Learned estimates of DFT results for real and hypothetical materials

BeCd₃Sn₆RuF₂₂ (P1) by ML-HSE06 => predicted bandgap 2.96 eV
ZrIBr (R3m) by ML-r2SCAN => bulk modulus K 22.0 GPa